Estimates, from a fitted model

The tabulated ML-estimated lattice parameter a of SmLaV2O8 (I41/amd, tetragonal) is 7.3 ångströms.